Crystal; Space group; Case; Theory; Remark; Result
FHfKS2; P21/m, no. 11; Al atom occupying a Hf lattice site, in the growth that favours it most; ML-r2SCAN with HSE06 band edges; further charges may be stable; formation energy with Fermi level in mid gap 1.20 eV
Zr3WMo2Si4; Pm; (012) surface; an ML model of the study of adsorption in HSE06 (starting from r2SCAN's structures); -; adsorption energy of CO by HSE06 -2.60 eV
a-Mg20P7Pb65Se8; -; -; ML-r2SCAN+rVV10; a learned potential made the glass; Young's modulus 31.4 GPa
amorphous SiO2/HfO2 with a mixed-oxide dipole layer (50% B, 50% Lu); -; -; ML-r2SCAN; "a learned potential made the glass; this method failed a lab check; the HfO2 is largely crystalline"; threshold shift -0.186 V
amorphous Ge25Sb22Se35Te18; -; -; ML-r2SCAN+D3; a learned potential made the glass; formation energy -0.08 eV/atom
90SiO2·10TiO2 glass; -; -; an ML model of a learned potential; -; density 2.22 g/cm³
N5Nb2Y3; R-3m, no. 166; neutral N vacancy, N-rich; ML-r2SCAN; -; defect formation energy 3.15 eV
InTe; R-3m, no. 166; As atom occupying a Te lattice site; ML-r2SCAN+rVV10 with HSE06 band edges; further charges may be stable; transition level above valence band (0/-1) 0.01 eV
Pm-3m ThRh3(100) on Fd-3m TiW(111) [bcc (111)]; -; -; ML-r2SCAN+rVV10; this method failed a lab check; work of separation 6.17 J/m²
SrCoGe; P4/nmm; -; ML-r2SCAN; -; energy of formation -0.36 eV/atom
ZrPd3/InGaP2(110) Schottky junction; -; -; ML-r2SCAN; -; interface energy 0.86 J/m²
NSc3Ti; Im-3, no. 204; -; ML-r2SCAN; -; bulk modulus 95 GPa